* MgIr2 on GaAs(001): ML-DFT-r2SCAN interface energy 0.65 J/m²
* Rb3(ScH3)4F3 (I-43d): ML-DFT-HSE06 electronic permittivity 3.74
* monoclinic K4Be3O5 (C2/c): ML-DFT-r2SCAN static dielectric constant 7.7
* In0.625Ga0.375As/Si0.21875Ge0.75Sn0.03125 on Ge0.875Sn0.125(001): ML-HSE06 + SOC (remark: this method failed a lab check) hole barrier from the first layer into the second -0.36 eV
* tetragonal K4Sr4NbFe13O28 (P4bm): ML-r2SCAN+U shear modulus 42.9 GPa
* tetragonal NbVO5(001) surface (P4/n): ML-DFT-r2SCAN ionization energy 8.95 eV
* Ag2CdSnSe4 (Cmcm), (001) surface: ML-r2SCAN+rVV10 surface energy 0.35 J/m2
* face-centered cubic Pt, dilute Sc impurity: ML-DFT-r2SCAN heat of solution from its element -4.37 eV